These calculated values have been blurred a little, so none is exact

monoclinic HfO2 [P21/c], Sr on Hf's site next to W on Hf's site by approximate HSE -> binding energy (positive if they attract) (Sr_Hf(-2) + W_Hf(0) → Sr_Hf–W_Hf(-2)) 0.15 eV